Task: estimate the ML-r²SCAN result for amorphous Si93Y7 oxide (remark: a learned potential made the glass).
Answer: estimated bandgap with tail states 5.1 eV

Task: estimate the ML-HSE result for amorphous La68Sr27Si5 oxide (remark: a learned potential made the glass).
Answer: estimated bandgap with tail states 4.5 eV